Output of a DFT surrogate for real and hypothetical materials.

With ML-DFT-r2SCAN, we obtain for Cu5ZnAl2 [P4/mmm] a plasma energy of 8.46 eV.

Calculations on rhombohedral Nb29V2FePt2 [R-3m] with ML-DFT-r2SCAN yield a plasma energy of 3.65 eV.